Every entry in this file is a machine-learned estimate of what the listed functional would return, not a calculated or measured result. Some random noise has been added.

Question: For a film of Al(111) on HfC(110) (rock salt structure) with 4.4e14 Cl atoms per square centimetre at the interface (remark: this method has passed no lab check, and failed one on pairs that react), what is the separation energy per unit area (after relaxation, impurity kept on the side that minimizes the energy) in estimated r2SCAN+rVV10? Answer: 2.2 J/m².
The value we adopt for the estimated r2SCAN dopant segregation energy (positive if the dopant prefers the semiconductor interior to every interface site) of an extra Pt atom between lattice sites at the Ge(111) face beneath a layer of PtGe2 (CaCl2 type) (remark: an idealized interface) is -1.49 eV.
As for monoclinic HfO2 containing a single F atom replacing O and an interstitial Ni atom as nearest neighbours, the binding energy (drop in energy from two distant neutral defects to one neutral pair) with estimated HSE06 comes out at -0.4 eV.
The entry for the defect in germanium made by adding an extra Hf atom between lattice sites to a vacant site bordered by three B in substitutional positions (remark: all defects neutral) records the estimated HSE06 stepwise interstitial binding energy as 4.9 eV.
For a system consisting of the Au(111)/FeB-type TiSi(001) interface with F at 0.43 monolayer coverage (remark: not checked against measurements), the estimated r2SCAN impurity-modified work of separation is 0.4 J/m².
Estimated HSE06 predicts the binding energy for an interstitial Ta atom immediately neighbouring the N interstitial in wurtzite BeO (remark: all defects neutral) to be 7.06 eV.
Note on a pair of adjacent defects in C (Fd-3m) comprising an extra H atom between lattice sites and an extra Cl atom between lattice sites: pair binding strength (energy by which the neutral pair lies below its separate neutral constituents) with estimated HSE06 is 4.8 eV.
The estimated r2SCAN+rVV10 result for the relaxed work of adhesion of Re(0001) on rock salt-type NbN(001) with 4.1e14 B atoms per square centimetre where the two meet (remark: this method has passed no lab check, and failed one on pairs that react) is 3.8 J/m2.
If estimated r2SCAN is used for the Sr (fcc)/Si(001) interface with interstitial Ni (remark: an idealized interface), the resulting interfacial segregation energy (energy at the preferred interface site, taking the semiconductor interior as zero) is about -0.8 eV.
